Estimated by a model fitted to DFT

The Sc_Hf-Si_O complex in HfO2 (Pca21) was studied in estimated HSE06 (remark: shallow levels aren't counted), where its thermodynamic -1/-2 level above the valence band equals 3.67 eV. A nearest-neighbor pair of substitutional Ti on the Ga sublattice and Si in place of one O atom in β-Ga2O3 (C2/m) was studied in ML-estimated HSE06 (remark: shallow levels aren't counted), where its +6/+5 level, VBM-referenced equals 0.74 eV. A vacancy of O next to a vacancy of O in monoclinic ZrO2 (P21/c) was studied in ML-estimated HSE06 (remark: shallow levels aren't counted), where its +1/0 thermodynamic level (from VBM) equals 4.12 eV. A Ga_Zn substitution next to a Sn_Zn substitution in wurtzite ZnO was studied in estimated HSE06 (remark: shallow levels aren't counted), where its transition level above valence band (+3/+2) equals 1.96 eV. C at a site normally held by O and substitutional Te on the O site on neighbouring sites in α-quartz SiO2 was studied in surrogate HSE06 (remark: shallow levels aren't counted), where its location of ε(+2/+1) above the valence band edge equals 2.08 eV. Within ML-predicted HSE06, Nb at a site normally held by Zn and the Mg_Ga substitutional defect side by side in crystalline InGaZnO4, with Ga and Zn ordered in rows (remark: shallow levels aren't counted) is found to have a (+1/0) level measured from the valence band maximum of 2.95 eV. An interstitial Mn atom immediately neighbouring one Pt atom in place of a host C atom in diamond was studied in ML-estimated HSE06 (remark: shallow levels aren't counted), where its transition level above valence band (+1/0) equals 2.27 eV. A single Ba atom replacing Ge and B occupying one Si site on neighbouring sites in SiGe, ordered as zinc blende (the real alloy is random) was studied in estimated HSE06 (remark: shallow levels aren't counted), where its transition level above valence band (0/-1) equals 0.54 eV. The Zr-on-Sn substitution immediately neighbouring Si at a site normally held by Sn in rutile SnO2 was studied in ML-estimated HSE06 (remark: shallow levels aren't counted), where its transition level above valence band (+2/+1) equals 0.03 eV. O substituting for N with one C atom in an interstitial position as its nearest neighbour in wurtzite AlN was studied in ML-estimated HSE06 (remark: shallow levels aren't counted), where its transition level above valence band (0/-1) equals 2.99 eV. An interstitial C atom as a nearest neighbour of the Zr-on-Sc substitution in bixbyite Sc2O3 was studied in ML-estimated HSE06 (remark: shallow levels aren't counted), where its thermodynamic charge transition level (0/-1) from the valence band equals 3.6 eV. The V_N-Cr_i complex in β-Si3N4 was studied in ML-predicted HSE06 (remark: shallow levels aren't counted), where its transition level above valence band (-1/-2) equals 4.7 eV. Within ML-HSE06, a complex of the Mg_Y substitutional defect and a single Y vacancy at nearest-neighbour separation in cubic Y2O3 (Ia-3) (remark: shallow levels aren't counted) is found to have a -2/-4 level, VBM-referenced of 2.28 eV. The Zr-on-Al substitution as a nearest neighbour of the Fe_i defect in α-Al2O3 was studied in ML-HSE06 (remark: shallow levels aren't counted), where its ε(+2/+1) − E_V equals 4.04 eV. The Ta_Ga-Ga_i complex in wurtzite GaN was studied in ML-predicted HSE06 (remark: shallow levels aren't counted), where its +1/0 charge-state transition energy above the VBM equals 3.04 eV. Within estimated HSE06, interstitial Be next to interstitial vanadium (V, which isn't a vacancy) in α-quartz GeO2 (P3121) (remark: shallow levels aren't counted) is found to have a charge-state transition level (4+/3+) referenced to the VBM of 2.34 eV. A nearest-neighbor pair of a Mn atom at an interstitial site and Mg on the Si site in 4H-SiC was studied in ML-predicted HSE06 (remark: shallow levels aren't counted), where its ε(+1/0) referenced to the valence band edge equals 1.27 eV. Within estimated HSE06, the Mo monovacancy immediately neighbouring interstitial Cl in 2H-MoS2 (P63/mmc) (remark: shallow levels aren't counted) is found to have a thermodynamic 0/-1 level above the valence band of 0.42 eV. A complex of substitutional S on the P sublattice and a P_i interstitial in zinc-blende InP was studied in ML-estimated HSE06 (remark: shallow levels aren't counted), where its transition level above valence band (+2/+1) equals 0.4 eV. Within estimated HSE06, one Se atom in place of a host N atom as a nearest neighbour of Be on the B sublattice in cubic BN (remark: shallow levels aren't counted) is found to have an energy of the +1/0 transition above the valence band top of 0.13 eV. A complex of Pd at a Si site and interstitial Li in diamond cubic Si was studied in estimated HSE06 (remark: shallow levels aren't counted), where its transition level above valence band (0/-1) equals 0.92 eV. The complex formed by a Ti-on-Cu substitution and interstitial vanadium in red copper oxide (No. 224) was studied in estimated HSE06 (remark: shallow levels aren't counted), where its ε(2+/1+) − Ev equals 0.69 eV. Within surrogate HSE06, Ga in place of one Be atom paired with an O vacancy in α-BeO (remark: shallow levels aren't counted) is found to have a (-1/-2) level measured from the valence band maximum of 8.01 eV. Within ML-estimated HSE06, Ge on Mg's site next to Te on O's site in periclase (MgO) (remark: shallow levels aren't counted) is found to have a transition level above valence band (+4/+2) of 0.56 eV.